Crystal, Symmetry, System, Theory, Remark, Result
SrAg2V4O12, I-42m, temperature: 300, ML-r²SCAN+rVV10, -, mean lattice thermal conductivity with one isotope of each element at 300 K by the Boltzmann equation in r2SCAN 1.04 W/(m K)
Tl(0001)/monolayer ZrSe₂ contact, -, -, ML-r²SCAN+rVV10 with HSE06 band edges, this method failed a lab check, electron barrier 0.21 eV